Estimated by a model fitted to DFT

beta-Ga2O3 in C2/m, Ag on Ga's site next to Li on Ga's site | ML-predicted HSE (remark: shallow levels aren't counted) | transition level above valence band (0/-1) 1.7 eV
bixbyite Sc₂O₃, complex of a B substitutional on Sc and a F substitutional on O | estimated HSE (remark: shallow levels aren't counted) | transition level below conduction band (-1/-3) 0.17 eV
Si, complex of substitutional Au and substitutional Au | surrogate HSE (remark: shallow levels aren't counted) | transition level above valence band (0/-1) 0.67 eV
sapphire (Al₂O₃), complex of a Li substitutional on Al and a C interstitial defect | ML-predicted HSE (remark: shallow levels aren't counted) | transition level above valence band (-1/-2) 5.03 eV
4H-SiC, complex of a B substitutional on C and a Sn substitutional on C | ML-predicted HSE (remark: shallow levels aren't counted) | transition level above valence band (0/-1) 1.56 eV
GaAs, complex of an Al substitutional on Ga and As on the Ga site | ML-estimated HSE | binding energy (positive if they attract) (between neutral defects) 0.08 eV
ZnSe, Fe–vacancy pair moving on the Zn sublattice, charge state -1 | ML-predicted HSE | migration barrier 1.34 eV
GeO2 in P42/mnm, B migration by the interstitial mechanism, rutile, charge -1 | surrogate HSE | migration barrier 1.88 eV
hexagonal La₂O₃ in #164, complex of a C substitutional on La and a missing La atom | ML-predicted HSE | binding energy (positive if they attract) (C_La(+1) + v_La(-1) → C_La–v_La(0)) 0.82 eV
bulk 2H-WSe₂, Auᵢ diffusion, charge state +1 | surrogate r²SCAN | migration barrier 0.71 eV
Ge, I–vacancy pair moving on the Ge sublattice, charge state -1 | ML-predicted HSE | migration barrier 1.42 eV
sinoite (Si₂N₂O), complex of a K substitutional on Si and a H interstitial defect | ML-HSE | binding energy (positive if they attract) (K_Si(-3) + H_i(-1) → K_Si–H_i(-4)) -0.96 eV
cassiterite (SnO₂), complex of a Ge substitutional on Sn and a N substitutional on O | ML-estimated HSE | binding energy (positive if they attract) (between neutral defects) 0.09 eV
GaSb, Cu–vacancy pair moving on the Ga sublattice, charge state +1 | surrogate r²SCAN | migration barrier 1.38 eV
rutile TiO₂, complex of a Zn substitutional on Ti and a missing O atom | estimated HSE | binding energy (positive if they attract) (Zn_Ti(-2) + v_O(+1) → Zn_Ti–v_O(-1)) 0.35 eV
orthorhombic YF₃, Bᵢ diffusion, charge state +1 | surrogate HSE | migration barrier 1.15 eV
InP, Geᵢ diffusion, charge state 0 | surrogate r²SCAN | migration barrier 0.89 eV
cubic Y₂O₃, complex of an Ag substitutional on Y and a Cu interstitial defect | surrogate HSE (remark: shallow levels aren't counted) | transition level above valence band (+2/+1) 0.58 eV
beta-Si₃N₄, complex of a Mg substitutional on Si and a Mn interstitial defect | ML-predicted HSE | binding energy (positive if they attract) (Fermi level at mid-gap) 2.03 eV
baddeleyite (ZrO₂), complex of a Ba substitutional on Zr and an In substitutional on Zr | surrogate HSE (remark: shallow levels aren't counted) | transition level above valence band (-1/-3) 2.05 eV
rock salt TiC, Pd–vacancy pair moving on the Ti sublattice | ML-predicted r²SCAN | migration barrier 4.77 eV
monoclinic HfO₂ in #14, complex of O on the Hf site and a Cu interstitial defect | estimated HSE | binding energy (positive if they attract) (O_Hf(-4) + Cu_i(-1) → O_Hf–Cu_i(-5)) 1.76 eV
bixbyite In₂O₃, complex of a Hf substitutional on In and a Cr interstitial defect | ML-predicted HSE | binding energy (positive if they attract) (Hf_In(+1) + Cr_i(+3) → Hf_In–Cr_i(+4)) -1.14 eV
GaP, complex of a F substitutional on P and a Te substitutional on P | ML-HSE | binding energy (positive if they attract) (F_P(-2) + Te_P(+1) → F_P–Te_P(-1)) 1.35 eV
low quartz (SiO₂), complex of a Cu interstitial defect and a Fe interstitial defect | ML-estimated HSE (remark: shallow levels aren't counted) | transition level above valence band (0/-1) 5.74 eV
2H-MoS₂, complex of a Hf substitutional on Mo and the S self-interstitial | ML-HSE | binding energy (positive if they attract) (between neutral defects) 2.11 eV
InGaZnO₄ in #10, complex of an Al substitutional on In and Zn on the Ga site, long-range-ordered alloy | ML-estimated HSE (remark: shallow levels aren't counted) | transition level above valence band (+1/0) 0.17 eV
wurtzite GaN in P63mc, Ca on Ga's site next to Hf on Ga's site | estimated HSE | binding energy (positive if they attract) (Ca_Ga(-1) + Hf_Ga(+1) → Ca_Ga–Hf_Ga(0)) 0.57 eV
CaF2 in Fm-3m, As on F's site next to La on Ca's site | ML-estimated HSE (remark: shallow levels aren't counted) | transition level above valence band (+1/0) 4.34 eV
ZnO in P63mc, Nb migration by the interstitial mechanism, wurtzite, charge +2 | ML-estimated r²SCAN | migration barrier 1 eV
ordered Hf₀.₅Zr₀.₅O₂ in #7, complex of a P substitutional on O and a Ti substitutional on Hf, long-range-ordered alloy | ML-predicted HSE (remark: shallow levels aren't counted) | transition level above valence band (+7/+5) 1.33 eV
zinc blende BAs, Brᵢ diffusion, charge state +1 | ML-estimated r²SCAN | migration barrier 1.78 eV